Please note that all values here are machine-learned estimates of the indicated method's results, not actual calculations or measurements. Some random noise has been added.

ML-r2SCAN puts the interfacial segregation energy for an interface between V3Sn (relaxed from COD 1540204) and Si(110) containing one C atom in place of a host Si atom (remark: an idealized interface) at -1.7 eV.
Here the binding energy (drop in energy from two distant neutral defects to one neutral pair) for the Na interstitial next to the Mo-on-Ti substitution in TiO2 (I41/amd) is given by ML-HSE06 as 2.7 eV.
The table lists the ML-HSE06 binding energy (separated minus paired, all defects neutral) for Bi on the W sublattice immediately neighbouring the C interstitial in WS2 (P63/mmc) as about 0.6 eV.
If you need the pair binding energy (energy of the isolated neutral defects minus that of the neutral pair) for interstitial Al next to the In_Mo substitutional defect in bulk 2H-MoS2, ML-HSE06 gives about 2.1 eV.
The interfacial segregation energy that ML-r2SCAN assigns to one Zr atom in an interstitial position placed at the VNi2-on-Ge(001) interface (remark: an idealized interface) is -2.1 eV.
ML-r2SCAN+rVV10 interfacial work of separation for B-ended YB2(0001) (aluminium diboride structure) covered first with 3.2e14 atoms/cm² of O and then with NiAl(110) (remark: this method has passed no lab check, and failed one on pairs that react): 3.47 J/m².
Here the best-site segregation energy for the F interstitial at the interface of SiGe(001) with an overlayer of Ti2Pd3 (remark: an idealized interface) is given by ML-r2SCAN as -0.83 eV.
ML-HSE06 interstitial trapping energy (energy before capture minus energy after, neutral charge states throughout) for the Na_i defect held at the Sn4V complex in germanium: 0.64 eV.
Estimated defect-defect binding energy for a single S interstitial directly beside interstitial Ag in SiGe (remark: all defects neutral) (ML-HSE06): 0.4 eV.
We report the ML-r2SCAN segregation energy (dopant energy at the best interface site minus that inside the semiconductor) for the Ge_Si substitutional defect at an interface site in the amorphous HfTiO4/Si(001) stack (remark: an idealized interface; a learned potential made the glass) as about 0.1 eV.
With exchange and correlation described by ML-HSE06, the complex binding energy (sum of the two neutral formation energies minus that of the neutral pair) for the nearest-neighbour pair of the Fe_i defect and one F atom in place of a host Sb atom in zinc-blende GaSb is 2.08 eV.
Checked the ML-HSE06 pair binding energy (neutral charge states, negative if unbound) for Si2N2O containing an interstitial Cr atom and the Y-on-Si substitution as nearest neighbours and got 6.0 eV.
The ML-HSE06 prediction for the pair stabilization energy (energy saved by combining two neutral defects into a neutral complex) of a pair of adjacent defects in silicon comprising W at an interstitial site and Au at a site normally held by Si is about 1.6 eV.
With ML-HSE06, the neutral binding energy (referenced to the two isolated neutral defects, positive if pairing is favoured) for the first-neighbour pair formed by substitutional Fe on the Zn site and F at an interstitial site in ZnO (P63mc) is 3.34 eV.
What does ML-HSE06 give for the pairing energy (isolated neutral defects minus neutral pair, positive if bound) of a complex of the Ag interstitial and an interstitial Al atom at nearest-neighbour separation in WSe2 (P63/mmc)? about 0.5 eV.
We report the ML-r2SCAN dopant segregation energy for the NbGe2/Si(001) interface with the O interstitial (remark: an idealized interface) as about -0.31 eV.
For a substitutional Hf atom and Al on a host lattice site side by side in Si (Fd-3m), the binding energy (separated minus paired, all defects neutral) expected from ML-HSE06 is 0.4 eV.
